Machine-learning estimates, not calculations

| crystal | theory | remark | work of separation [J/m²] |
|---|---|---|---|
| body-centered cubic V(110)/hexagonal Ru(10-10) junction | ML-estimated r²SCAN+rVV10 | - | 6 |
| P-3m1 Co2AlSi2(11-20) on P4/mmm CoPt(001) | ML-estimated r²SCAN+rVV10 | - | 4.2 |
| cubic CoAl(110)/cubic BaZrO3(110) junction | ML-estimated r²SCAN+rVV10 | this method failed a lab check: work of separation | 1.4 |
| tetragonal Hf2Si(101)/tetragonal Fe2B(101) junction | ML-estimated r²SCAN+rVV10 | - | 3.9 |
| orthorhombic La3TaO7(100)/tetragonal Sr2ZnN2(001) junction | ML-estimated r²SCAN+rVV10 | - | 1.1 |
| face-centered cubic Pt(111)/tetragonal TiGa3(001) junction | ML-estimated r²SCAN+rVV10 | - | 4.4 |
| cubic TaIr3(100)/orthorhombic IrGe(011) junction | ML-estimated r²SCAN+rVV10 | - | 4.1 |
| Li(110) in contact with B-terminated TaB2(0001) | ML-estimated r²SCAN+rVV10 | this method has passed no lab check, and failed one on pairs that react | 3.5 |
| cubic La(111)/monoclinic Hf2Te(100) junction | ML-estimated r²SCAN+rVV10 | - | 1.9 |
| cubic NbN(100)/t-HfO2(001) junction | ML-estimated r²SCAN+rVV10 | this method failed a lab check: work of separation | 2.1 |
| orthorhombic BaI2(101)/trigonal SrMg2As2(10-11) junction | ML-estimated r²SCAN+rVV10 | - | 0.4 |
| cubic CoSi2(111)/cubic TiRu(111) junction | ML-estimated r²SCAN+rVV10 | - | 4.2 |
| tetragonal BaZrN2(001)/tetragonal Ba3SiO5(112) junction | ML-estimated r²SCAN+rVV10 | - | 0.8 |
| hexagonal Co(10-10)/hexagonal InN(10-10) junction | ML-estimated r²SCAN+rVV10 | this method failed a lab check: work of separation | 2.3 |
| Pm-3m VRh3(100) on I4/mmm Sr3Ti2O7(001) | ML-estimated r²SCAN+rVV10 | this method failed a lab check: work of separation | 2 |
| Co2Si-type Ni2Ge(100)/orthorhombic TaVO5(100) junction | ML-estimated r²SCAN+rVV10 | this method failed a lab check: work of separation | 0.7 |